Crystal & Symmetry & Case & Method & Remark & Ionization energy [eV] \\
\hline
SmSF & P4/nmm & (100) surface, from the bulk band edges & ML-HSE06 & 4f levels left out & 6.1 \\
Cs$_{2}$AgSbI$_{6}$(010) surface & Cm & from the bulk band edges & ML-HSE06 & - & 5.7 \\
Mn$_{2}$MoO$_{5}$(001) surface & I4$_{1}$/amd & from the bulk band edges & ML-r2SCAN & - & 5.3 \\
Cs$_{4}$Al$_{2}$S$_{8}$O(110) surface & P$\bar{1}$ & from the bulk band edges & ML-r2SCAN+rVV10 & - & 4.1 \\